Crystal  Space group  System  Method  Remark  Result
Pb4Ge3TiO12  Pm, No. 6  -  ML-HSE  without LO-TO splitting  highest-frequency Γ mode without LO–TO splitting 828 cm⁻¹
KLiCdS2  I4_1/a, No. 88  sulfur-on-cadmium antisite (S_{Cd})  ML-HSE  further charges may be stable  (1+/0) level relative to the valence band maximum 0.81 eV
MoTe2 (0001) [P6_3/mmc]/CsH (100) [Fm-3m] stack, fit 4  -  -  ML-r2SCAN+rVV10 with HSE06 band edges  -  VBO (film − the substrate) -0.47 eV
Sr3Ga2Se6  R3  at 300 K  ML-r2SCAN+rVV10  -  lattice thermal conductivity κ_l in the absence of isotopic disorder 0.59 W/m-K
TiAl (101)/FeB-type TiSi (001) interface  -  -  ML-r2SCAN+rVV10  this method failed a lab check  reversible work per unit area to separate the interface into two free surfaces 3.11 J m⁻²
CuTe on AlN (0001)  -  -  ML-r2SCAN with HSE06 band edges  this method failed a lab check  E_c − E_F at the interface 1.85 eV
Ba3P14  P2_1/c, No. 14  -  ML-HSE06+SOC  -  m_e* 1.30 m_0
Li3Be2ZnAs3  P3m1, No. 156  -  ML-r²SCAN  -  high-frequency dielectric constant ε_∞ (r2SCAN) 9.2
PbZr31O64  P-42m, No. 111  neutral oxygen-site vacancy (V_{O}), O-rich growth conditions  ML-r²SCAN  -  E_f 1.67 eV
neodymium zirconate (Nd2Zr2O7)  Fd-3m, No. 227  -  ML-r2SCAN, quasi-harmonic to first order  -  r2SCAN-calculated average linear thermal expansivity at room temperature 10.8 ppm/K
NiGeO3  Cmcm, No. 63  -  ML-r²SCAN  -  ε_s 14.3
V3Ni2Sn5F20  P-1, No. 2  -  ML-r2SCAN+U+rVV10  -  estimated E_g 0.88 eV
amorphous Y43Al31S26 oxide  -  -  ML-r²SCAN  a learned potential made the glass  formation energy -3.22 eV atom⁻¹
amorphous Ta2O5-ZrO2-TiO2-SiO2 (molar ratio 28.2:37.2:24.4:10.3)  -  -  ML-r2SCAN with HSE06's shift  a learned potential made the glass; this method failed a lab check  estimated Tauc band gap 4.47 eV
Ge3PbCl8  I4/mmm  (112) surface  ML-r²SCAN  -  surface energy 0.06 J m⁻²
amorphous Al2O3-ZnO (molar ratio 40.8:59.2)  -  -  ML-r²SCAN  a learned potential made the glass  total dielectric constant (electronic + ionic) 9.8
GeP4H8  P2_1/c, No. 14  -  ML-r2SCAN+rVV10  -  m_e* 1.02 m_0
RaCe2MnS5  I4/mcm, No. 140  -  ML-r²SCAN  -  mean κ_lat at room temperature with no phonon–isotope scattering (r2SCAN phonon BTE) 1.30 W/m-K
interface between Ge0.6Al0.4N1.2 and GaN  -  -  ML-r2SCAN with hybrid band edges  a learned potential made the glass; this method failed a lab check  CBO (insulator − the semiconductor) 0.73 eV
La2LuAlSi2O10  P-1  -  ML-r2SCANh  without LO-TO splitting  highest-frequency Γ mode without LO–TO splitting 1001 cm⁻¹
W(110) on Sr-ended SrVO3(001) (cubic perovskite structure)  -  -  ML-r2SCAN+rVV10  this method failed a lab check  reversible work per unit area to separate the interface into two free surfaces 1.38 J m⁻²
Mo3Ga (100) [Pm-3n]/LiCoO2 (0001) [R-3m] Schottky contact, fit 2  -  -  ML-r2SCAN+rVV10 with HSE06 band edges  this method failed a lab check  E_c − E_F at the interface 1.33 eV
amorphous PbO-doped TeO2 (17 mol% PbO)  -  -  ML-r2SCAN+rVV10  a learned potential made the glass  mass density ρ_m 6.07 g/cm^3
Mg (0001)/1L-arsenene contact  -  -  ML-r2SCAN+rVV10  -  ideal work of separation (unrelaxed) 0.47 J m⁻²